Estimates for ideal, clean interfaces

Within surrogate r²SCAN+rVV10, the W2B (101)/ScRh3 (100) interface is found to have a work of separation W_sep of 5.8 J/m^2.
Within surrogate r²SCAN+rVV10, Fm-3m Au(100) on Fd-3m LiZn(100) is found to have a work of separation W_sep of 2.45 J/m^2.
Within surrogate r²SCAN+rVV10, the NbGe2 (10-10)/Pa (101) interface is found to have a work of separation W_sep of 3.53 J/m^2.
the MgAg (110)/Ca3PN (110) interface was studied in surrogate r²SCAN+rVV10 (remark: this method failed a lab check: work of separation), where its work of separation W_sep equals 0.96 J/m^2.
the Hf3Te2 (001)/CaF2 (110) interface was studied in surrogate r²SCAN+rVV10 (remark: this method failed a lab check: work of separation), where its work of separation W_sep equals 0.29 J/m^2.
the LaSe (100)/Ta2Ni (110) interface was studied in surrogate r²SCAN+rVV10, where its work of separation W_sep equals 2.59 J/m^2.
Within surrogate r²SCAN+rVV10, the W5Si3 (110)/ScAlN2 (110) [wurtzite (10-10)] interface (remark: this method failed a lab check: work of separation) is found to have a work of separation W_sep of 2.53 J/m^2.
Within surrogate r²SCAN+rVV10, the CdCN2 (11-20)/CuBSe2 (101) interface is found to have a work of separation W_sep of 1.19 J/m^2.